Au(111)/single-layer ZrSe3 / ML-r2SCAN+rVV10 with HSE06 band edges (remark: this method failed a lab check) / n-type Schottky barrier height 0.34 eV